Surrogate-model predictions

| Compound | Theory | Remark | Result |
|---|---|---|---|
| Nb$_5$Se$_4$(110)/Nb$_4$O$_5$(100) | ML-estimated r2SCAN+rVV10 | - | work of separation (WoS) 1.95 J m-2 |
| Pm-3m MgPd(100) on Pm-3m NiAl(110) | ML-estimated r2SCAN+rVV10 | - | work of separation (WoS) 3.16 J m-2 |
| P42/mmc PtS(100)/Fm-3m Rb2PtCl6(111) | ML-estimated r2SCAN+rVV10 | - | work of separation (WoS) 0.75 J m-2 |
| Cu$_3$Au(111) on a B-ended ScB$_2$(0001) substrate | ML-estimated r2SCAN+rVV10 | this method has passed no lab check, and failed one on pairs that react | interfacial cleavage energy 3.83 J m-2 |
| Sr(0001)/RbCaF$_3$(100) | ML-estimated r2SCAN+rVV10 | this method failed a lab check: work of separation | work of separation (WoS) 0.34 J m-2 |
| Pnma NiSi(001) on Fm-3m NaBr(100) | ML-estimated r2SCAN+rVV10 | this method failed a lab check: work of separation | work of separation (WoS) 0.39 J m-2 |
| cubic TaN(100)/Cu$_3$Ge(001) | ML-estimated r2SCAN+rVV10 | - | work of separation (WoS) 2.12 J m-2 |
| P63/mmc Hf(0001) on I-4 ZnGa2Se4(100) | ML-estimated r2SCAN+rVV10 | this method failed a lab check: work of separation | work of separation (WoS) 2.13 J m-2 |
| Fm-3m CaSe(100) on P63/mmc BaAgP(10-10) | ML-estimated r2SCAN+rVV10 | - | work of separation (WoS) 0.46 J m-2 |
| ScVO$_4$(101)/La$_3$TaO$_7$(001) | ML-estimated r2SCAN+rVV10 | - | work of separation (WoS) 1.71 J m-2 |
| SrAg$_5$(10-10)/Nb$_2$C(100) | ML-estimated r2SCAN+rVV10 | - | work of separation (WoS) 2.49 J m-2 |
| Ca(111) on a ZrSiO$_4$(100) substrate | ML-estimated r2SCAN+rVV10 | this method failed a lab check: a work of adhesion's change between two substrates | interfacial cleavage energy 1.47 J m-2 |
| Hf$_3$Ge$_2$(111)/Ta$_2$GaC(0001) | ML-estimated r2SCAN+rVV10 | - | work of separation (WoS) 4.13 J m-2 |
| Cu$_3$Au(111) on a N-ended MoN(11−20) substrate | ML-estimated r2SCAN+rVV10 | this method has passed no lab check, and failed one on pairs that react | interfacial cleavage energy 1.69 J m-2 |
| Pm-3m Cu3Au(100) on I4/mcm Ta2B(001) | ML-estimated r2SCAN+rVV10 | - | work of separation (WoS) 4.45 J m-2 |
| TaN(10-11) [P-6m2]/AgAuF$_4$(101) | ML-estimated r2SCAN+rVV10 | this method failed a lab check: work of separation | work of separation (WoS) 4.67 J m-2 |